The Se self-interstitial (Se_i) in In2SrSe4 (P4/ncc) was studied in ML-HSE06 hybrid DFT (remark: further charges may be stable), where its (0/-) level relative to the valence band maximum equals 2.1 eV.

C on N's site in BeGaSiBN4 (I-4) was studied in ML-r2SCAN with HSE06 band edges (remark: further charges may be stable), where its (0/-) level relative to the valence band maximum equals 1.9 eV.

Ge-site N (N_Ge) in CdAg2GeSe4 (I-42m) was studied in ML-r2SCAN+rVV10 with HSE06 band edges (remark: further charges may be stable), where its (0/-) level relative to the valence band maximum equals 0.6 eV.

Sr-site Li (Li_Sr) in SrSi7N10 (Pc) was studied in ML-DD-RSH-CAM (remark: further charges may be stable), where its (0/-) level relative to the valence band maximum equals 1.5 eV.

Within ML-r2SCAN+rVV10 with HSE06 band edges, Se-site N (N_Se) in Mg2SSe (Cm) (remark: further charges may be stable) is found to have a (0/-) level relative to the valence band maximum of 1.0 eV.

Within ML-DD-RSH-CAM, In-site Sr (Sr_In) in InLa3O6 (Cmc21) (remark: further charges may be stable) is found to have a (0/-) level relative to the valence band maximum of 1.9 eV.

Within ML-r2SCAN+rVV10 with HSE06 band edges, Sb on Se's site in LaSe3 (P-421m) (remark: further charges may be stable) is found to have a (0/-) level relative to the valence band maximum of 0.8 eV.

Within ML-HSE06 hybrid DFT, Sr on Al's site in Al2GeSe (I-42d) (remark: further charges may be stable) is found to have a (0/-) level relative to the valence band maximum of 0.9 eV.

Within ML-DD-RSH-CAM, K on Ba's site in Ba2Ge (Pnma) (remark: further charges may be stable) is found to have a (0/-) level relative to the valence band maximum of 0.0 eV.

Within ML-r2SCAN+rVV10 with HSE06 band edges, a Cu-on-Ga antisite (Cu_Ga) in Ag3Cu6Ga3Ta4Te12S6 (P21/c) (remark: further charges may be stable) is found to have a (0/-) level relative to the valence band maximum of 0.2 eV.

Within ML-HSE06 hybrid DFT, Sc on As's site in SiAs2 (Pbam) (remark: further charges may be stable) is found to have a (0/-) level relative to the valence band maximum of 0.9 eV.

Within ML-r2SCAN+rVV10 with HSE06 band edges, Ag on Mg's site in Mg2CdSe3 (Cc) (remark: further charges may be stable) is found to have a (0/-) level relative to the valence band maximum of 1.2 eV.

Within ML-r2SCAN with HSE06 band edges, a F monovacancy (V_F) in RhOF (R-3) (remark: further charges may be stable) is found to have a (0/-) level relative to the valence band maximum of 1.9 eV.

Within ML-r2SCAN+rVV10 with HSE06 band edges, a Cd-on-In antisite (Cd_In) in In2CdSiSb4 (I-42m) (remark: further charges may be stable) is found to have a (0/-) level relative to the valence band maximum of 0.0 eV.

Within ML-r2SCAN+rVV10 with HSE06 band edges, Sr-site Li (Li_Sr) in In4SrSe7 (Pmn21) (remark: further charges may be stable) is found to have a (0/-) level relative to the valence band maximum of 0.5 eV.

Li on Sr's site in Sr2Bi2O2Se3 (C2/m) was studied in ML-HSE06 hybrid DFT (remark: further charges may be stable), where its (0/-) level relative to the valence band maximum equals 0.0 eV.

Ir on In's site in In2Se3 (Cc) was studied in ML-HSE06 hybrid DFT (remark: further charges may be stable), where its (0/-) level relative to the valence band maximum equals 1.0 eV.

A N-on-Mg antisite (N_Mg) in Mg9SiSb2N2 (P-3m1) was studied in ML-HSE06 hybrid DFT (remark: further charges may be stable), where its (0/-) level relative to the valence band maximum equals 0.3 eV.

A P monovacancy (V_P) in IrSiP (Pmn21) was studied in ML-r2SCAN with HSE06 band edges (remark: further charges may be stable), where its (0/-) level relative to the valence band maximum equals 0.5 eV.

Zr-site Al (Al_Zr) in Ba6SrZrB6O18 (R-3) was studied in ML-HSE06 hybrid DFT (remark: further charges may be stable), where its (0/-) level relative to the valence band maximum equals 0.7 eV.

Within ML-r2SCAN+rVV10 with HSE06 band edges, Hf-site Nb (Nb_Hf) in hafnium tetrachloride (HfCl4) (I41/amd) (remark: further charges may be stable) is found to have a (0/-) level relative to the valence band maximum of 3.5 eV.

Within ML-DD-RSH-CAM, N-site C (C_N) in GaMg2SbN4 (Pmn21) (remark: further charges may be stable) is found to have a (0/-) level relative to the valence band maximum of 2.3 eV.

Si-site Al (Al_Si) in Ba5Si2N6 (P212121) was studied in ML-HSE06 hybrid DFT (remark: further charges may be stable), where its (0/-) level relative to the valence band maximum equals 0.6 eV.

Within ML-r2SCAN with HSE06 band edges, Ti on O's site in BaPdTeO6 (P312) (remark: further charges may be stable) is found to have a (0/-) level relative to the valence band maximum of 2.6 eV.

Within ML-DD-RSH-CAM, a P monovacancy (V_P) in Si3P4 (P-43m) (remark: further charges may be stable) is found to have a (0/-) level relative to the valence band maximum of 0.7 eV.

Se-site B (B_Se) in ScAgP2Se6 (P-31c) was studied in ML-r2SCAN+rVV10 with HSE06 band edges (remark: further charges may be stable), where its (0/-) level relative to the valence band maximum equals 0.9 eV.

S-site F (F_S) in gudmundite (FeSbS) was studied in ML-r2SCAN with HSE06 band edges (remark: further charges may be stable), where its (0/-) level relative to the valence band maximum equals 1.1 eV.

Within ML-DD-RSH-CAM, a Na monovacancy (V_Na) in Cu2Na4Te2S (Cmcm) (remark: further charges may be stable) is found to have a (0/-) level relative to the valence band maximum of 0.4 eV.

Within ML-r2SCAN with HSE06 band edges, a S-on-Hg antisite (S_Hg) in HgCdS2 (Pna21) (remark: further charges may be stable) is found to have a (0/-) level relative to the valence band maximum of 1.3 eV.

Within ML-DD-RSH-CAM, Al-site Mg (Mg_Al) in AlIn3Sb4 (P-43m) (remark: further charges may be stable) is found to have a (0/-) level relative to the valence band maximum of 0.0 eV.

S-site N (N_S) in SnCdAg2Se2S2 (Fmm2) was studied in ML-r2SCAN+rVV10 with HSE06 band edges (remark: further charges may be stable), where its (0/-) level relative to the valence band maximum equals 0.4 eV.

Mn on Cr's site in YCrO3 (Pnma) was studied in ML-r2SCAN with HSE06 band edges (remark: further charges may be stable), where its (0/-) level relative to the valence band maximum equals 3.2 eV.